# Approximate values from a learned model for materials that may not exist

ML-DFT-r2SCAN run on tetragonal Au₂CuY₃ in P4/mmm finished: free-carrier plasma energy without interband screening = 5.0 eV